{"compound": "β-AlGaO3–β-Al0.75In0.5Ga0.75O3 heterointerface on β-Al0.75Ga1.25O3(−201)", "method": "an ML model of a dielectric-dependent hybrid + spin-orbit coupling", "remark": "this method failed a lab check", "valence band offset of the first layer with respect to the second layer [eV]": -0.57}